Estimates, from a fitted model

Columns: ML-estimated atomic volume [Å³]; ML-estimated heat of formation [eV per atom]; ML-estimated Debye temperature [K]; ML-estimated point of fusion [K]
HoFe3(BiO3)4 | 13.23 -1.8 316 1351
Li2NiGe | 12.51 -0.42 377 1136
Cr2HfO4F2 | 11.08 -3.1 494 2091
Ga1.5Mn3.5SiB2 | 11.00 -0.34 527 1387
LaEuBr4 (C2/c, No. 15) | 31.5 -2.3 160 1061
Ca2MnMoO6 (P21/c) | 11.94 -2.7 500 1759
Tl5CoO2F4 | 19.15 -1.5 155 765
YFe | 20.6 -0.05 295 1405